# A fitted model's guesses for materials that may not exist (not simulated directly)

formula & space group & case & method & lattice thermal conductivity [W/(m K)] \\
\hline
Y3GaO6 & P-3 & at 300 K & ML-r²SCAN & 6.6 \\
ZnCo3O7 & R-3 & at 300 K & ML-r²SCAN+U & 24.7 \\
AsCdGePTe & P1, no. 1 & 300 K & ML-r²SCAN & 2.87 \\
Ca$_4$O$_9$V$_2$ & P-1, no. 2 & 300 K & ML-r²SCAN+U & 1.66 \\
MoO$_{13}$Sc$_4$Ti$_2$ & R32, no. 155 & 300 K & ML-r²SCAN & 2.98 \\
BeSb2O6 & P42/mnm & at 300 K & ML-r²SCAN & 31.0 \\
CuAl5Se8 & P-42m & at 300 K & ML-r²SCAN+rVV10 & 5.9 \\
BaCa$_2$F$_8$Sr & P-1, no. 2 & 300 K & ML-r²SCAN & 2.23 \\
WSeS (tungsten sulfoselenide) & P6$_3$mc, no. 186 & 300 K & ML-r²SCAN+rVV10 & 65 \\
GaGe$_2$InSe$_4$ & I-42m, no. 121 & 300 K & ML-r²SCAN & 2.10 \\
pyroxene CaCoGe$_2$O$_6$ & - & 300 K & ML-r²SCAN+U & 5.3 \\
Ge$_2$O$_8$V$_3$ & P6$_3$mc, no. 186 & 300 K & ML-r²SCAN+U & 16.5 \\
B$_7$BrCo$_3$Se$_{13}$ & R3c, no. 161 & 300 K & ML-r²SCAN+U & 5.5 \\
GeIn$_2$S & I-42d, no. 122 & 300 K & ML-r²SCAN+rVV10 & 8.4 \\
Ba$_3$Ge$_4$Mg$_2$O$_{14}$Sr & Cm, no. 8 & 300 K & ML-r²SCAN & 1.99 \\
Ca3(SO4)(TeO3)2 & P21 & at 300 K & ML-r²SCAN & 0.81 \\
CsZr2(PO4)3 & R-3c & at 300 K & ML-r²SCAN & 1.88 \\
MgN$_2$Zr & R-3m, no. 166 & 300 K & ML-r²SCAN & 15.6 \\
Bi2TiO5 & Cmcm & at 300 K & ML-r²SCAN & 1.90 \\
B$_7$BrFe$_3$O$_{13}$ & R3c, no. 161 & 300 K & ML-r²SCAN+U & 8.9 \\
AlCu$_2$InSeTe$_3$ & P1, no. 1 & 300 K & ML-r²SCAN & 6.7 \\
CdP$_4$Sr$_2$ & Fdd2, no. 43 & 300 K & ML-r²SCAN+rVV10 & 2.00 \\
F$_6$PdSn & C2/c, no. 15 & 300 K & ML-r²SCAN & 3.32 \\
SrTe$_4$Y$_2$ & Cmcm, no. 63 & 300 K & ML-r²SCAN+rVV10 & 1.20 \\